1L bismuth telluride on a palladium(100) electrode was studied in ML-r²SCAN+rVV10 with HSE06 band edges (remark: this method failed a lab check), where its Schottky barrier Φn equals -0.38 eV.

Within ML-r²SCAN, the (201) La1 Nb1 S4 Sn1 surface [P21] is found to have a surface energy per unit area of 0.43 J/m^2.

C1 Fe1 W3 [C2/m] was studied in ML-r²SCAN, where its plasma frequency ωp equals 2.96 eV.

a trigonal InSiTe3(0001)/CaTeSe4(100) (Cmcm) stack was studied in ML-r²SCAN+rVV10 with HSE06 band edges, where its VBO (film − the substrate) equals 0.07 eV.

Au4 Pd3 V4 [Immm] was studied in ML-r²SCAN, where its formation energy from the elements equals -0.22 eV per atom.

Al1 Be2 Sb1 Te2 [Cmc21] was studied in ML-r²SCAN+rVV10, where its average electron effective mass equals 0.46 mₑ.

Cu1 O6 Ru1 Sr2 [C2/m] was studied in ML-HSE06, where its estimated energy band gap equals 0.58 eV.

Within ML-r²SCAN+U, Al1 F5 Lu1 [P4/nmm] is found to have an estimated energy band gap of 1.74 eV.

Within ML-r²SCAN+rVV10, Fm-3m KF(100) on I-42m Cu2HgGeS4(001) (remark: this method failed a lab check) is found to have a work of separation of 0.38 J/m^2.

Within ML-RPBE, the (010) La3 N4 Zr1 surface [C2/c] is found to have a RPBE adsorption energy of O of -1.35 eV.

A Li(Zn) center in S1 Zn1 [P63mc] (in the growth that favours it most) was studied in ML-r²SCAN with HSE06 band edges (remark: further charges may be stable), where its formation energy for EF in the middle of the band gap equals -0.19 eV.

Ac1 Cs5 F23 Li3 Pd3 [C2/m] was studied in ML-r²SCAN, where its effective mass (holes) equals 20.2 mₑ.

Within ML-r²SCAN+rVV10, cubic ZrIr3(111) on cubic boron arsenide (111)B (remark: this method failed a lab check) is found to have a work of separation of 3.37 J/m^2.

Within ML-r²SCAN+rVV10, C19H30I2N5Rh [P1] is found to have an estimated energy band gap of 2.55 eV.

In(101) on AlF3(11−20) (rhombohedral trifluoride structure) was studied in ML-r²SCAN+rVV10 (remark: this method failed a lab check), where its work of separation equals 0.21 J/m^2.

AuTe2Cl [Cm] was studied in ML-HSE06, where its estimated energy band gap equals 0.12 eV.

H4PdC6SIN4 [P-1] was studied in ML-HSE06, where its estimated energy band gap equals 2.25 eV.

Pd2 Si1 Zr1 [Fm-3m] was studied in ML-r²SCAN, where its estimated energy band gap equals 0.00 eV.

Within ML-r²SCAN with HSE06 band edges, S on F's site in RbMgF3 [P63/mmc] (remark: further charges may be stable) is found to have a charge-state transition level (+1/0) referenced to the VBM of 2.89 eV.

As4 Si1 Sn1 Zn2 [I-4] was studied in ML-r²SCAN, where its κL (avg., isotopically pure, 300 K, r2SCAN-BTE) equals 16.0 W/m-K.

Y4Sc2NCl15 [Cc] was studied in ML-r²SCAN, where its estimated energy band gap equals 3.53 eV.

Within ML-r²SCAN, Ca3 Li9 S8 Te12 Y8 [P3m1] is found to have a shear elastic modulus of 23.0 GPa.

Within ML-r²SCAN, Ag1 Cu1 O6 Sb2 [Cmmm] is found to have a shear elastic modulus of 48.3 GPa.

Bi1 Co2 Fe1 Mn1 O8 [R-3m] was studied in ML-r²SCAN+U (remark: without LO-TO splitting), where its highest Γ-point phonon frequency equals 689 cm-1.